Machine-learning estimates for possibly hypothetical materials (not first-principles results):

Within an ML model of the study of adsorption in HSE06+D4 (starting from r2SCAN's structures), the (001) surface of Na3Ba10Cu2Nb15O50 in P2/m is found to have a HSE06-D4 adsorption energy of CO of -1.0 eV.
Within ML-HSE06 hybrid DFT, ordered AlGaCdSi₀.₇₅Ge₀.₂₅As₄ in #7 is found to have a high-frequency dielectric constant ε∞ of 10.